Output of a DFT surrogate for materials that may not exist

[ML-r²SCAN] rhombohedral Sr3Ta2O8 (space group R-3m), (0001) surface plane: E_vac − E_VBM = 4.66 eV
[ML-r²SCAN] rhombohedral La9C2N4 (space group R3), (11-20) surface plane: workfunction = 2.43 eV
[ML-r2SCAN+rVV10] Ir-N glass (37 at.% N, balance Ir, mass density 2.467 g cm⁻³) (remark: a learned potential made the glass): energy of formation from the elements = 0.27 eV/atom
[ML-r2SCAN+rVV10] monolayer MoSi2N4 on an Ag(110) electrode: unrelaxed work of separation W_sep = 0.43 J m-2
[ML-r2SCAN+rVV10] SrMo3N6 (space group P63/mcm), (10-14) surface: surface energy γ = 0.67 J m-2
[ML-r²SCAN] tetragonal Sr2Rh4BiAs3 (space group P-4m2): ΔEf = -0.73 eV/atom
[ML-r²SCAN] BaFe2Ag3O8 (space group P4/mmm), (112) surface: workfunction = 5.46 eV
[ML-r2SCAN with HSE06 band edges] β-Ga2O3(001)/ScRe2 interface (remark: this method failed a lab check): electron Schottky barrier = -0.02 eV
[ML-r2SCAN+rVV10] tetragonal Zr4In7RhCl24 (space group P4_2/mnm): electron effective mass = 8.8 m_e
[ML-r2SCAN+rVV10 with HSE06 band edges] ScPt3(100)/Si3Ge(112) [diamond structure (110)] contact (remark: this method failed a lab check): electron Schottky barrier = 0.55 eV
[ML-HSE06] triclinic Tb4Hf3O12 (space group P-1) (remark: 4f levels left out): estimated band gap Eg = 6.16 eV
[ML-r2SCAN and r2SCAN+rVV10] triclinic SrRb2SnSeS3 (space group P1): total (electronic + ionic) dielectric constant = 8.6
[ML-PBEsol] monoclinic Y20Zn2Ni3Se3S7 (space group P2/m): B0 = 75 GPa
[ML-r²SCAN] hexagonal Ca3RuRh2In3 (space group P-62m): ΔEf = -0.43 eV/atom
[ML-r2SCAN+rVV10] BaMg2As2(10-11)/tetragonal BaTiO3(100) (remark: this method failed a lab check): interface separation energy = 1.26 J m-2
[ML-r²SCAN] amorphous Ga75Si25 oxynitride with 30% N (remark: a learned potential made the glass): static dielectric constant = 10.4
[ML-r²SCAN] HfNiB4 (space group P4/mmm): intrinsic resistivity at 300 K = 22.6 μΩ·cm
[ML-r2SCAN+rVV10] CoNb2Se6 (space group P-1) (remark: without LO-TO splitting): ω_max(Γ) = 305 cm-1
[ML-r²SCAN] trigonal Ti4AlV2B16H (space group P-3m1): estimated band gap Eg = 0.00 eV
[an ML model of a dielectric-dependent hybrid + SOC] K0.5Ag0.5NbO3/Sr0.5Pb0.5TiO3 on Sr0.5Pb0.5ZrO3(001) (remark: this method failed a lab check): VBM of the first layer relative to the second layer = -0.34 eV
[ML-HSE06] tetragonal SrBiVO5 (space group P-4m2): electronic contribution to the dielectric constant = 4.00
[ML-r2SCAN with HSE06 band edges] Ti3Ir on AlGaN2(000-1) (remark: this method failed a lab check): electron Schottky barrier = 1.54 eV
[ML-r²SCAN] hexagonal Sc4HgOSe6 (space group P6_3mc): estimated band gap Eg = 1.07 eV
[ML-r2SCAN+U] triclinic Cu4Mo5O17 (space group P-1): ΔEf = -1.62 eV/atom